Estimated by a model fitted to DFT

## TiSi2(111) (Fddd) on top of BeS(110) (F-43m)
estimated r²SCAN+rVV10 results
remark: this method failed a lab check: work of separation
work of separation: 0.5 J/m2

## Fm-3m Co2MnGa(100) on I4mm Pb2ZrTiO6(100) [perovskite (110)]
estimated r²SCAN+rVV10 results
remark: this method failed a lab check: work of separation
work of separation: 2.1 J/m2

## P-421c Pd4Se(001) on R-3m HgIn(10-14)
estimated r²SCAN+rVV10 results
work of separation: 3 J/m2

## FeSn(0001) (P6/mmm) on top of Ti(10-11) (P63/mmc)
estimated r²SCAN+rVV10 results
work of separation: 4.1 J/m2